Surrogate-model predictions

monoclinic HfO2 (P21/c), Sc on Hf's site next to Si on Hf's site by ML-hybrid DFT (HSE06) -> complex binding energy for (Sc(Hf)–Si(Hf))⁰ formed from Sc(Hf)⁻ + Si(Hf)⁺ (positive means attraction) 0.54 eV
wurtzite GaN (P6₃mc, #186), Clᵢ-B(Ga) associate by surrogate hybrid DFT (HSE06) -> complex binding energy for (B(Ga)–Clᵢ)⁰ formed from B(Ga)⁰ + Clᵢ⁰ (positive means attraction) 1.31 eV
cubic Y₂O₃, Fe(Y)-F(O) associate by surrogate hybrid DFT (HSE06) -> complex binding energy for neutral pair from neutral constituents (positive means attraction) 2.67 eV
diamond cubic Si, Naᵢ-As(Si) associate by estimated hybrid DFT (HSE06) -> complex binding energy for (As(Si)–Naᵢ)²⁺ formed from As(Si)⁺ + Naᵢ⁺ (positive means attraction) -0.46 eV
CuAu-I ordered InGaAs2 (P-4m2), Br on As's site next to S on As's site, an ordered alloy by ML-estimated hybrid DFT (HSE06) -> complex binding energy for (Br(As)–S(As))³⁺ formed from Br(As)²⁺ + S(As)⁺ (positive means attraction) -0.51 eV
rutile GeO₂ (P4₂/mnm, #136), Crᵢ-Fe(Ge) associate by ML-estimated hybrid DFT (HSE06) -> complex binding energy for (Fe(Ge)–Crᵢ)²⁺ formed from Fe(Ge)⁻ + Crᵢ³⁺ (positive means attraction) 1.9 eV
zinc-blende SiGe (F-43m), O on Ge's site next to interstitial O, an ordered alloy by estimated hybrid DFT (HSE06) -> complex binding energy for (O(Ge)–Oᵢ)²⁻ formed from O(Ge)²⁻ + Oᵢ⁰ (positive means attraction) 1.25 eV
bixbyite In2O3 (Ia-3), Zn on In's site next to a vacancy of O by estimated hybrid DFT (HSE06) -> complex binding energy for Fermi level in the middle of the gap (positive means attraction) 1.44 eV
diamond-cubic Ge (Fd-3m), Ga on Ge's site next to Sb on Ge's site by surrogate hybrid DFT (HSE06) -> complex binding energy for Fermi level at the valence band maximum (positive means attraction) 0.44 eV
α-SnO, Cuᵢ-Na(Sn) associate by ML-estimated hybrid DFT (HSE06) -> complex binding energy for (Na(Sn)–Cuᵢ)⁰ formed from Na(Sn)⁻ + Cuᵢ⁺ (positive means attraction) 0.49 eV
hexagonal La2O3 (P-3m1), Y on La's site next to interstitial Fe by ML-estimated hybrid DFT (HSE06) -> complex binding energy for (Y(La)–Feᵢ)²⁻ formed from Y(La)⁻ + Feᵢ⁻ (positive means attraction) 0.33 eV
ZrSiO₄ (I4₁/amd, #141), Y(Zr)-Li(Si) associate by ML-hybrid DFT (HSE06) -> complex binding energy for (Li(Si)–Y(Zr))⁻ formed from Li(Si)⁰ + Y(Zr)⁻ (positive means attraction) 0.35 eV
HfZrO4 (Pc), C on O's site next to Fe on Hf's site, an ordered alloy by ML-estimated hybrid DFT (HSE06) -> complex binding energy for (C(O)–Fe(Hf))²⁺ formed from C(O)³⁺ + Fe(Hf)⁻ (positive means attraction) 2.69 eV
B4 ZnO, Fe(Zn)-Cl(O) associate by ML-estimated hybrid DFT (HSE06) -> complex binding energy for (Cl(O)–Fe(Zn))²⁺ formed from Cl(O)⁺ + Fe(Zn)⁺ (positive means attraction) -0.69 eV
α-quartz SiO₂, I(O)-C(Si) associate by estimated hybrid DFT (HSE06) -> complex binding energy for (C(Si)–I(O))³⁺ formed from C(Si)⁺ + I(O)²⁺ (positive means attraction) 1.23 eV
zinc blende GaP (F4̄3m, #216), Y(Ga)-Sc(Ga) associate by estimated hybrid DFT (HSE06) -> complex binding energy for (Sc(Ga)–Y(Ga))⁰ formed from Sc(Ga)⁰ + Y(Ga)⁰ (positive means attraction) 0 eV